Q: What does ML-r2SCAN+rVV10 with HSE06 band edges give for Im-3m Fe(110) on Pbam Ca2SnO4(010) (remark: this method failed a lab check)?
A: The barrier height ΦBn is 0.93 eV.

Q: What does ML-r2SCAN+rVV10 with HSE06 band edges give for the body-centered tetragonal indium(101)/cubic LuNiSb(110) contact (remark: this method failed a lab check)?
A: The barrier height ΦBn is 0.21 eV.

Task: estimate the ML-r2SCAN+rVV10 with HSE06 band edges result for the rhombohedral B13C2(01-12)/orthorhombic Na2PtO2(010) contact (remark: this method failed a lab check).
Answer: barrier height ΦBn 1.48 eV

Task: estimate the ML-r2SCAN+rVV10 with HSE06 band edges result for the cubic titanium nitride (100)/tetragonal boron arsenate (100) contact (remark: this method failed a lab check).
Answer: barrier height ΦBn 1.69 eV

Q: What does ML-r2SCAN+rVV10 with HSE06 band edges give for Pm-3m RuAl(111) on R-3m GeSb2Te4(0001) (remark: this method failed a lab check)?
A: The barrier height ΦBn is 0.02 eV.

Q: What does ML-r2SCAN+rVV10 with HSE06 band edges give for the orthorhombic platinum silicide (100)/hexagonal InGaO3(0001) contact (remark: this method failed a lab check)?
A: The barrier height ΦBn is -0.16 eV.

Q: What does ML-r2SCAN+rVV10 with HSE06 band edges give for the tetragonal niobium phosphide (001)/L-Mg2NF(101) contact (remark: this method failed a lab check)?
A: The barrier height ΦBn is 1.16 eV.

Task: estimate the ML-r2SCAN+rVV10 with HSE06 band edges result for I4/mcm W5Si3(110) on P213 RuSi(100) (remark: this method failed a lab check).
Answer: barrier height ΦBn 0.41 eV